Estimated by a model fitted to DFT

| formula | space group | case | theory | result |
|---|---|---|---|---|
| quartz-type GeO2 | - | Mg_Ge-P_Ge pair | ML-predicted HSE06 | binding energy at E_F = mid-gap 1.81 eV |
| InGaZnO4 | P2/m | Mg occupying one Zn site with a single P atom replacing In as its nearest neighbour, an ordered alloy | ML-predicted HSE06 | binding energy when E_F lies at mid-gap 0.1 eV |
| HfZrO4 | Pc | Sb on Zr's site next to W on Hf's site, an ordered alloy | ML-estimated HSE06 | binding energy associated with Sb_Zr(+1) + W_Hf(+1) → Sb_Zr–W_Hf(+2) 0.06 eV |
| zinc-blende SiC | - | Cl on the Si sublattice immediately neighbouring substitutional Nb on the Si site | estimated HSE06 | neutral-state association energy 1.16 eV |